Surrogate-model predictions

- 4H-SiC, Se-on-C substitution and a single Li interstitial on neighbouring sites: ML-HSE06 (remark: shallow levels aren't counted) transition level above valence band (+3/+1) 1.7 eV
- wurtzite AlN, Zr on Al's site next to interstitial Cr: ML-estimated HSE06 (remark: shallow levels aren't counted) location of ε(0/-1) above the valence band edge 4.97 eV
- polar orthorhombic HfO2, first-neighbour pair formed by Li at an interstitial site and Zr substituting for Hf: ML-HSE06 (remark: shallow levels aren't counted) transition level above valence band (+1/0) 5.33 eV
- β-Ga2O3, complex of substitutional carbon on the gallium sublattice and germanium at a gallium site: ML-HSE06 (remark: shallow levels aren't counted) thermodynamic charge transition level (+3/+2) from the valence band 0.09 eV